Predictions of a model fitted to DFT for possibly hypothetical materials (not simulated directly):

ML-r²SCAN gives monoclinic Os2GeSi [P2_1] a hole mass of 0.92 m_e.
ML-r2SCAN+rVV10 gives cubic Rb2S (111) covered by fcc Cu (110) (remark: this method failed a lab check) a work of separation of 0.62 J/m².
ML-r²SCAN predicts that a-Ca79P17B4 (remark: a learned potential made the glass) has a formation energy of -0.35 eV/atom.
ML-HSE predicts that a (110)-oriented orthorhombic Sr2AlO2N surface [Cmc2_1] (from the bulk band edges) has an ionization potential of 3.37 eV.